{"formula": "interface of Al0.125Ga0.875Sb with Al0.875Ga0.125Sb, coherently strained to (001)-oriented InP", "xc": "ML-HSE06 with spin–orbit coupling", "remark": "this method failed a lab check", "conduction-band offset (second layer minus the first layer) [eV]": -0.08}
{"formula": "interface of ZnS0.75Se0.25 with InP0.5Sb0.5, coherently strained to (001)-oriented GaP", "xc": "ML-HSE06 with spin–orbit coupling", "remark": "this method failed a lab check", "conduction-band offset (second layer minus the first layer) [eV]": -0.80}